Surrogate-model predictions

compound  theory  remark  work of separation per unit area [J/m^2]
Re (101̄1) grown on Ge (100)  ML-predicted r2SCAN+rVV10  this method failed a lab check: work of separation  3.3
Cd (0001) grown on YNi₂ (111)  ML-predicted r2SCAN+rVV10  -  2.4
Pd (111) grown on Sr (101̄0)  ML-predicted r2SCAN+rVV10  -  3.1
RuO₂ (100) grown on ThSe₂ (101)  ML-predicted r2SCAN+rVV10  this method failed a lab check: work of separation  1.7
TaIr₃ (100) grown on Mo₂GaC (0001)  ML-predicted r2SCAN+rVV10  -  6.4
I4/mmm WSi2(001) on I41/amd LuVO4(110)  ML-predicted r2SCAN+rVV10  this method failed a lab check: work of separation  1.5
Sc₂C (011̄1) grown on HfSi (210)  ML-predicted r2SCAN+rVV10  -  2.2
PrMg (100) grown on GaP (111)A  ML-predicted r2SCAN+rVV10  this method failed a lab check: work of separation  2.4
MoC (101̄0) grown on Cu₂S (101)  ML-predicted r2SCAN+rVV10  this method failed a lab check: work of separation  2.1
Pd (100) grown on ErMg (100)  ML-predicted r2SCAN+rVV10  -  4.6
SrSn₂As₂ (0001) grown on SrGa₄O₇ (110)  ML-predicted r2SCAN+rVV10  this method failed a lab check: work of separation  0.6
rhombohedral Ga₂O₃ (0001) grown on BaMg₂P₂ (0001)  ML-predicted r2SCAN+rVV10  -  1.8
LaSn₃ (110) grown on ScAl₃ (100)  ML-predicted r2SCAN+rVV10  -  1.5
HoMg (100) grown on Pt (111)  ML-predicted r2SCAN+rVV10  -  4.7
R-3 CaMgC2O6(10-14) on R-3m RbSmO2(10-14)  ML-predicted r2SCAN+rVV10  -  0.7